Estimates, from a fitted model

Columns: ML-estimated Poisson's ratio σ; ML-estimated Debye temperature [K]; ML-estimated T_m [K]; ML-estimated rigidity [GPa]
Si0.2Sn0.8S2 = 0.25 214 992 14
AuCoFe = 0.35 269 1409 52
Yb4B2O9 = 0.28 423 2191 65
Au2O = 0.46 99.1 1071 6.9
La2KP5O16 (Pc) = 0.29 415 1324 32
K5SiN3 = 0.31 291 967 15
NbYb3O7 = 0.28 417 2368 75
Cs5Al2F11 = 0.28 223 1013 14
Ti0.92Sn0.1S2 = 0.22 323 1339 28
Ga3Si = 0.26 319 503 35
Sc0.97Dy0.03 = 0.27 336 1719 30